Approximate values from a learned model for real and hypothetical materials (not calculations)

the LaScO3/YInO3 heterojunction (substrate: GdScO3(001)) was studied in an ML model of a dielectric-dependent hybrid + spin-orbit coupling (remark: this method failed a lab check), where its valence-band offset (LaScO3 minus YInO3) equals -0.1 eV.
Within an ML model of a dielectric-dependent hybrid + spin-orbit coupling, β-Al1.25In0.25Ga0.5O3/β-AlIn0.5Sc0.5O3 on β-Al0.75Ga1.25O3(001) (remark: this method failed a lab check) is found to have a valence-band offset (β-Al1.25In0.25Ga0.5O3 minus β-AlIn0.5Sc0.5O3) of -0.2 eV.